Neural-network predictions (not first-principles results).

ML-r²SCAN gives MnCoAs [F-43m] a compression modulus of 125 GPa.